Estimated by a model fitted to DFT

HfZrO4 [Pc], Ga on Zr's site next to Zn on Hf's site, an ordered alloy
functional: estimated hybrid DFT (HSE06)
remark: shallow levels aren't counted
charge-state transition level (3-/5-) referenced to the VBM: 5.57 eV